amorphous Zr$_{0.7}$Al$_{0.3}$O$_{1.35}$N$_{0.34}$/4H-SiC insulator-semiconductor interface / ML-r²SCAN with hybrid band edges (remark: a learned potential made the glass; this method failed a lab check) / conduction band offset (barrier for electrons): 0.09 eV
titanium niobium oxide (TiNb$_2$O$_4$) [Amm2] / ML-r²SCAN+U / estimated energy gap: 0.00 eV
amorphous Ba0.5Ni0.5O0.73N0.18 on GaN / ML-r²SCAN with hybrid band edges (remark: a learned potential made the glass; this method failed a lab check) / conduction band offset (barrier for electrons): 0.84 eV
silver magnesium gallium selenide (AgMgGaSe$_3$) [Cm], fluorine-on-selenium substitution, defect formation energy minimized over growth conditions / ML-r²SCAN+rVV10 with HSE06 band edges (remark: further charges may be stable) / ΔH$_f$ (E$_F$ = E$_{VBM}$ + E$_g$/2): 1.67 eV